Learned estimates of DFT results for materials that may not exist (not calculations)

| Crystal | Symmetry | System | Functional | Remark | Result |
|---|---|---|---|---|---|
| Sc3InS6 | No. 141 | - | ML-r2SCAN+rVV10 | - | incompressibility 69 GPa |
| AlGaN2(10-10) covered by ErPt3 | - | - | ML-r2SCAN with HSE06 band edges | this method failed a lab check; 4f levels left out | Ec − EF at the interface 2.13 eV |
| In0.1875Ga0.8125As0.8125Sb0.1875/gallium arsenide heterostructure (substrate: In0.5625Al0.4375P(001)) | - | - | ML-HSE06 + spin-orbit coupling | this method failed a lab check | barrier height for holes going from the first layer to the second layer 0.29 eV |
| InAs0.5625P0.4375/In0.5Al0.375Ga0.125As0.875P0.125 heterostructure (substrate: InP(001)) | - | - | ML-HSE06 + spin-orbit coupling | this method failed a lab check | barrier height for electrons going from the first layer to the second layer 0.38 eV |
| silicon scandium oxide glass (Si0.62Sc0.38O1.81) | - | - | ML-hybrid DFT (HSE06) | a learned potential made the glass | predicted Eg including tail states 5.60 eV |
| La2Zr2Sb2C | No. 12 | - | ML-DFT (r2SCAN) | - | heat of formation -0.96 eV atom⁻¹ |
| La7Zn6In2N6(01-11) surface | No. 164 | - | ML-DFT (r2SCAN) | - | adsorption energy E_ads of H at the r2SCAN level -0.61 eV |
| barium silicon oxide glass (Ba0.59Si0.41O1.41) | - | - | ML-r2SCAN+rVV10 | a learned potential made the glass | Young modulus 49.3 GPa |
| OsSb2 | No. 58 | one osmium and one antimony atom with their lattice sites swapped, charge: 0 | ML-DFT (r2SCAN) | - | swap energy ΔE_swap for two nearby atoms 5.05 eV |
| BaNb4O11 | No. 182 | - | ML-DFT (r2SCAN) | without LO-TO splitting | top zone-centre optical mode 879 cm-1 |
| SrFe2S4(10-1) surface | No. 4 | - | an ML model of the study of adsorption in HSE06+D4 (starting from r2SCAN's structures) | - | HSE06+D4 adsorption energy of sulfur 0.34 eV |
| Tl2U2O7 | No. 74 | - | ML-hybrid DFT (HSE06) | - | predicted Eg 2.85 eV |